Compound	Functional	Remark	Schottky barrier to the conduction band [eV]
Pm-3m SrTl(110)/Fd-3m La2Hf2O7(110)	ML-r²SCAN+rVV10 with HSE06 band edges	this method failed a lab check	1.4